# Learned estimates of DFT results for possibly hypothetical materials (not calculations)

Q: What does ML-r²SCAN give for Ti72Ta17Zr11 metallic glass (at.%) (remark: a learned potential made the glass)?
A: The formation energy is 0.15 eV/atom.